Estimates for ideal, clean interfaces

Q: What does ML-r2SCAN+rVV10 give for the Fm-3m VH2(110)/P63/mmc Li3As(10-11) interface (remark: this method failed a lab check: work of separation)?
A: The work per unit area to separate the interface into two free surfaces is 1.28 J/m².

Task: estimate the ML-r2SCAN+rVV10 result for the P63/mmc Mg(0001)/I4/m Nb4N5(100) interface.
Answer: work per unit area to separate the interface into two free surfaces 2.09 J/m²

Q: What does ML-r2SCAN+rVV10 give for the Cmcm SrSn(010)/P-3m1 TiTe2(0001) interface?
A: The work per unit area to separate the interface into two free surfaces is 0.97 J/m².

Task: estimate the ML-r2SCAN+rVV10 result for the Pm-3n Mo3Si(110)/P63/mmc InSe(0001) interface (remark: this method failed a lab check: work of separation).
Answer: work per unit area to separate the interface into two free surfaces 1.81 J/m²

Task: estimate the ML-r2SCAN+rVV10 result for the Fm-3m GeTe(100)/P4/nmm LaSF(101) interface.
Answer: work per unit area to separate the interface into two free surfaces 0.95 J/m²

Task: estimate the ML-r2SCAN+rVV10 result for the Cmce CoGe2(111)/Fm-3m Rh(100) interface.
Answer: work per unit area to separate the interface into two free surfaces 4.48 J/m²

Q: What does ML-r2SCAN+rVV10 give for the R-3m RbLuS2(10-14)/R-3m Sr2NI(10-14) interface?
A: The work per unit area to separate the interface into two free surfaces is 1.05 J/m².

Q: What does ML-r2SCAN+rVV10 give for Fm-3m DyH2(111) on Fm-3m NaI(100) (remark: this method failed a lab check: work of separation)?
A: The work per unit area to separate the interface into two free surfaces is 0.31 J/m².

Q: What does ML-r2SCAN+rVV10 give for the Cmcm SrSn(010)/P4/mmm MnIr(110) interface?
A: The work per unit area to separate the interface into two free surfaces is 1.94 J/m².

Task: estimate the ML-r2SCAN+rVV10 result for the R-3m NaRhO2(0001)/P63mc ZnO(0001)B interface.
Answer: work per unit area to separate the interface into two free surfaces 2.07 J/m²

Task: estimate the ML-r2SCAN+rVV10 result for the P63/mmc Zr(0001)/Cm ScAl3N4(010) [wurtzite (11-20)] interface (remark: this method failed a lab check: work of separation).
Answer: work per unit area to separate the interface into two free surfaces 2.59 J/m²

Task: estimate the ML-r2SCAN+rVV10 result for the P63/mmc C(0001)/P-3m1 BaMg2Sb2(0001) interface (remark: this method failed a lab check: work of separation).
Answer: work per unit area to separate the interface into two free surfaces 0.29 J/m²